Tl (0001)/GaN (10−10) stack; ML-r2SCAN+rVV10 (remark: this method failed a lab check); interfacial cleavage energy: 0.95 J/m^2
Ti (0001)/TiN (001) stack; ML-r2SCAN+rVV10 (remark: this method failed a lab check); interfacial cleavage energy: 3.37 J/m^2